Machine-learning estimates for possibly hypothetical materials (not first-principles results):

compound & symmetry & functional & maximum longitudinal phonon frequency at the Gamma point [cm-1] \\
\hline
Hg₂ZnS₃ & Imm2 & ML-r2SCAN+rVV10 & 315 \\
Sr5In2O8 & I4/mmm & ML-DFT-r2SCAN & 631 \\